# Learned estimates of DFT results for materials that may not exist

With ML-r2SCAN+D3, we obtain for non-crystalline Ge35Sb14Se43Si8 (remark: a learned potential made the glass) a formation energy of -0.1 eV/atom. With ML-r2SCAN, we obtain for non-crystalline Si0.5Sc0.5OxNy (N/(N+O) = 0.33) (remark: a learned potential made the glass) a formation energy of -2.6 eV/atom. With ML-r2SCAN, we obtain for non-crystalline Al2O3-La2O3-GeO2 (22 mol% La2O3 and 16.5 mol% GeO2, balance Al2O3) (remark: a learned potential made the glass) a formation energy of -3.2 eV/atom. With ML-r2SCAN, we obtain for amorphous Ge43Ti41La16 oxide (remark: a learned potential made the glass) a formation energy of -2.7 eV/atom. Calculations on amorphous Sb57Mg43 oxynitride with 34% N with ML-r2SCAN (remark: a learned potential made the glass) yield a formation energy of -1.6 eV/atom. Calculations on amorphous As78La22 oxynitride with 29% N with ML-r2SCAN (remark: a learned potential made the glass) yield a formation energy of -1.8 eV/atom. With ML-r2SCAN+D3, we obtain for non-crystalline Ga9Ge16S9Se66 (remark: a learned potential made the glass) a formation energy of -0.2 eV/atom. Calculations on non-crystalline Ge15Sb14Se14Te57 with ML-r2SCAN+D3 (remark: a learned potential made the glass) yield a formation energy of 0.0 eV/atom. With ML-r2SCAN, we obtain for non-crystalline Y2O3-SiO2 (42.5 mol% SiO2, balance Y2O3) (remark: a learned potential made the glass) a formation energy of -3.5 eV/atom. Calculations on non-crystalline As25Ga9Se66 with ML-r2SCAN+D3 (remark: a learned potential made the glass) yield a formation energy of -0.1 eV/atom. Calculations on amorphous La63Si22Pt15 oxide with ML-r2SCAN (remark: a learned potential made the glass) yield a formation energy of -3.2 eV/atom. Calculations on non-crystalline Si0.58La0.42OxNy (N/(N+O) = 0.08) with ML-r2SCAN (remark: a learned potential made the glass) yield a formation energy of -3.1 eV/atom.